Estimates for ideal, clean interfaces

cubic MgAu(111)/L12 CuAu3(110) by estimated r2SCAN+rVV10 => interface separation energy 2.71 J/m²
tetragonal Li2CN2(101)/wurtzite-stannite Cu2MgSiSe4(010) by estimated r2SCAN+rVV10 => interface separation energy 0.3 J/m²
cubic Xe(110)/chalcopyrite CuAlTe2(001) by estimated r2SCAN+rVV10 => interface separation energy 0.17 J/m²
cubic ScB12(111)/hexagonal NbB2(0001) by estimated r2SCAN+rVV10 => interface separation energy 7.78 J/m²
trigonal Hf2N2S(0001)/zinc-blende AlSb(110) by estimated r2SCAN+rVV10 => interface separation energy 0.62 J/m²
I4/mmm Bi2O2Te(103) on R-3m RbSmO2(10-14) by estimated r2SCAN+rVV10 => interface separation energy 0.73 J/m²
cubic Mo3Ga(100)/cubic Nb3Ge(100) by estimated r2SCAN+rVV10 => interface separation energy 4.97 J/m²
monoclinic LaTaO4(100)/tetragonal SnO2(100) by estimated r2SCAN+rVV10 => interface separation energy 0.92 J/m²
chalcopyrite AgGaTe2(103)/hexagonal CuScO2(10-10) by estimated r2SCAN+rVV10 => interface separation energy 0.64 J/m²
trigonal HfS2(0001)/wurtzite CuI(10-10) by estimated r2SCAN+rVV10 => interface separation energy 0.17 J/m²
cubic Co2MnGa(100)/tetragonal HgCdTe2(001) [zincblende (100)] by estimated r2SCAN+rVV10 (remark: this method failed a lab check: work of separation) => interface separation energy 1.76 J/m²
Fm-3m YH2(110) on F-43m CdSe(100) by estimated r2SCAN+rVV10 (remark: this method failed a lab check: work of separation) => interface separation energy 1.36 J/m²
Fm-3m Co2MnGa(100) on P63/mmc Dy(10-10) by estimated r2SCAN+rVV10 => interface separation energy 3.51 J/m²
cubic Fe3O4(110)/hexagonal NbN(10-10) by estimated r2SCAN+rVV10 => interface separation energy 1.88 J/m²
hexagonal NbSi2(0001)/cubic ScPd3(111) by estimated r2SCAN+rVV10 => interface separation energy 3.81 J/m²
Pnnm CuSe2(010) on I41/amd Sn(100) by estimated r2SCAN+rVV10 => interface separation energy 0.61 J/m²
TaN(11-20) [P-6m2]/orthorhombic SrCaSi(100) by estimated r2SCAN+rVV10 (remark: this method failed a lab check: work of separation) => interface separation energy 2.16 J/m²
wurtzite-structured ZnO(11−20) covered by Zr(0001) by estimated r2SCAN+rVV10 (remark: this method failed a lab check: a work of adhesion's change between two substrates) => work of interfacial separation per unit area 3.85 J/m²
L12 NbRh3(111)/cubic YIr2(111) by estimated r2SCAN+rVV10 => interface separation energy 4.23 J/m²
Ga2O3(100) (β-gallia type) covered by Li(110) by estimated r2SCAN+rVV10 (remark: this method failed a lab check: a work of adhesion's change between two substrates) => work of interfacial separation per unit area 1.5 J/m²
C2/c Ta6S(001) on Pnnm Pd2B(110) by estimated r2SCAN+rVV10 => interface separation energy 4.37 J/m²
rhombohedral RbLuSe2(0001)/tetragonal Cu2S(102) by estimated r2SCAN+rVV10 => interface separation energy 0.5 J/m²
Cu(111) on Ti-ended Ti3AlC2(0001) (312 MAX structure) by estimated r2SCAN+rVV10 (remark: this method has passed no lab check, and failed one on pairs that react) => work of interfacial separation per unit area 4.12 J/m²
spinel-structured ZnAl2O4(001) covered by Pt(111) by estimated r2SCAN+rVV10 (remark: this method failed a lab check: a work of adhesion's change between two substrates) => work of interfacial separation per unit area 0.98 J/m²